Calculated results with some random noise added

| formula | symmetry | system | theory | remark | result |
|---|---|---|---|---|---|
| monoclinic zirconium dioxide | - | titanium–calcium defect pair (Ti_Zr–Ca_Zr) | approximate HSE06 | - | complex binding energy (Ca_Zr²⁻ + Ti_Zr⁰ -> (Ca_Zr–Ti_Zr)²⁻, positive means attraction) 0.7 eV |
| c-silicon | - | arsenic–vacancy pair (E center) (V_Si–As_Si) | approximate HSE06 | - | (1-/0) level's depth below the conduction band minimum 0.61 eV |
| monoclinic hafnia | P21/c, monoclinic | vacancy-mediated nitrogen diffusion on the oxygen sublattice, singly negative | approximate r²SCAN | - | ΔE_m ([0 1 0] direction) 3.38 eV |
| NiSi2 | Fm-3m | Ge migration by the vacancy mechanism, fluorite-type, on Si's site, paired with a vacancy of Si | approximate r²SCAN | - | 3D migration barrier 0.88 eV |
| 4H-SiC | P63mc | As on Si's site next to a vacancy of C | approximate HSE06 | - | complex binding energy (As_Si¹⁺ + V_C⁰ -> (As_Si–V_C)¹⁺, positive means attraction) 1.75 eV |
| zinc-blende gallium arsenide | F-43m, cubic | hydrogen–arsenic defect pair (H_i–As_Ga) | approximate HSE06 | - | (1-/1+) level relative to the valence band maximum 1.42 eV |
| bixbyite In2O3 | Ia-3 | Zn on In's site next to a vacancy of O | approximate HSE06 | - | complex binding energy (E_F = E_v + E_g/2, positive means attraction) 1.34 eV |
| monoclinic gallium(III) oxide | - | gallium–magnesium defect pair (Ga_i–Mg_Ga) | approximate HSE06 | - | (0/2+) level relative to the valence band maximum 4 eV |
| wurtzite aluminum nitride | P63mc, hexagonal | oxygen–germanium defect pair (O_N–Ge_Al) | approximate HSE06 | - | (0/2+) level relative to the valence band maximum 3.32 eV |
| wurtzite GaN | P63mc | C on Ga's site next to F on N's site | approximate HSE06 | - | complex binding energy (C_Ga¹⁺ + F_N²⁺ -> (C_Ga–F_N)³⁺, positive means attraction) 0.93 eV |
| IGZO | P2/m, monoclinic | gallium–aluminum defect pair (Ga_Zn–Al_Zn), an ordered alloy | approximate HSE06 | - | complex binding energy (Al_Zn¹⁺ + Ga_Zn¹⁺ -> (Al_Zn–Ga_Zn)²⁺, positive means attraction) -0.52 eV |
| α-quartz SiO2 | P3221 | As on Si's site next to C on Si's site | approximate HSE06 | - | complex binding energy (neutral defects, positive means attraction) 0.77 eV |
| HZO | Pc, monoclinic | strontium–magnesium defect pair (Sr_Hf–Mg_Hf), an ordered alloy | approximate HSE06 | the host may rearrange around Mg_Hf–Sr_Hf(-2) | (2-/0) level relative to the valence band maximum 0.77 eV |
| zinc-blende SiGe | F-43m, cubic | vacancy–arsenic defect pair (V_Si–As_Si), an ordered alloy | approximate HSE06 | As_Si–v_Si(-1) can rearrange into a lower defect; As_Si–v_Si(-2) can rearrange into a lower defect | (2-/1-) level relative to the valence band maximum 0.53 eV |
| h-boron nitride | P63/mmc, hexagonal | hydrogen–carbon defect pair (H_i–C_B) | approximate HSE06 | - | complex binding energy (C_B¹⁺ + H_i¹⁺ -> (C_B–H_i)²⁺, positive means attraction) -1.01 eV |
| bixbyite yttria | - | silicon–silicon defect pair (Si_Y–Si_Y) | approximate HSE06 | the host may rearrange around Si_Y–Si_Y(0) | complex binding energy (neutral defects, positive means attraction) 1.35 eV |
| α-aluminum oxide | - | hafnium–fluorine defect pair (Hf_Al–F_O) | approximate HSE06 | - | complex binding energy (F_O¹⁺ + Hf_Al¹⁺ -> (F_O–Hf_Al)²⁺, positive means attraction) -0.63 eV |
| alpha-quartz GeO2 | P3121 | Hf on Ge's site next to a vacancy of Ge | approximate HSE06 | - | (1-/0) level relative to the valence band maximum 3.12 eV |
| orthorhombic yttrium fluoride | Pnma, orthorhombic | Ge_i diffusion, net charge +4 | approximate r²SCAN | - | ΔE_m ([0 1 0] direction) 1.83 eV |
| rutile tin dioxide | P42/mnm, tetragonal | Al_i diffusion, triply positive | approximate r²SCAN | - | ΔE_m ([0 0 1] direction) 0.02 eV |
| rock-salt tantalum carbide | Fm-3m, cubic | vacancy-mediated rhenium diffusion on the tantalum sublattice | approximate r²SCAN | The lowest form has the vacancy as far from the guest as the definition allows, so they may repel, and be kept together only by the definition | 3D migration barrier 4.64 eV |
| β-silicon nitride | P63/m, hexagonal | H_i diffusion, singly negative | approximate r²SCAN | - | ΔE_m ([0 0 1] direction) 1.01 eV |